formula & space group & method & result \\
\hline
Ba8 Fe4 N1 O32 P7 & P1, triclinic & ML-r2SCAN+U & ΔEf -2.74 eV per atom \\
Sb2SiS6 & R-3 & ML-DFT (r2SCAN) & isotopically pure average lattice thermal conductivity at 300 K (r2SCAN, BTE) 3.5 W/mK \\